Surrogate-model predictions

- P6/mmm YSi2(11-20) on R-3c Al2O3(11-23): estimated r2SCAN+rVV10 (remark: this method failed a lab check: work of separation) interfacial work of separation 1.31 J/m²